These calculated values have been blurred a little, so none is exact

approximate DFT (r2SCAN) predicts that migration of the Br interstitial in bulk 2H-MoS2 (q = +1) (remark: The test that the top is a first-order saddle didn't settle) has a barrier to migration along the (0 0 1) plane of 0.43 eV.